{"compound": "Nb2O5", "space_group": "Cm", "method": "ML-r²SCAN+U", "ε_inf": 5.1}
{"compound": "MgBe4TeSe4", "space_group": "Cc", "method": "ML-r2SCAN", "clamped-ion permittivity ε∞ computed with the r2SCAN functional": 5.5}
{"compound": "Ba2SrCa2MgNi3F18", "space_group": "P3", "method": "ML-r²SCAN+U and HSE06", "ε_inf": 2.3}
{"compound": "NaScO2", "space_group": "Pna21", "method": "ML-HSE06", "ε_inf": 2.8}